Approximate values from a learned model for materials that may not exist (not simulated directly)

LiRhGe4 (I4/mcm) / ML-DFT-r2SCAN / E_form -0.24 eV per atom
tetragonal CoF₂(100) deposited on orthorhombic Zn₂SnO₄(101) [spinel (111)] / ML-r2SCAN+rVV10 with HSE06 band edges / valence band offset Ev(CoF₂) − Ev(Zn₂SnO₄) -1.05 eV
FeTiTaO6 (C2/m) / ML-r2SCAN+U (remark: without LO-TO splitting) / highest optical phonon frequency at Γ 836 cm-1
interface of LaₓY₁₋ₓGaO₃ (x = 0.5) with KNbO₃ on a (001) PbZr₀.₇₅Sn₀.₂₅O₃ substrate / an ML model of a dielectric-dependent hybrid + SOC (remark: this method failed a lab check) / valence band offset Ev(La₀.₅Y₀.₅GaO₃) − Ev(KNbO₃) -0.32 eV
Mg₂SbN (P6₃/mmc) / ML-DFT-r2SCAN / G 37.3 GPa
US₂O₉ (P1̄) / ML-DFT-r2SCAN / hole effective mass 13.6 m0
film of Ti₂N on Ga₂AsSb(001) / ML-r2SCAN with HSE06 band edges (remark: this method failed a lab check) / n-type Schottky barrier 0.10 eV
SrLa2Si2O8 (R-3m) / ML-DFT-r2SCAN / optical dielectric constant 3.69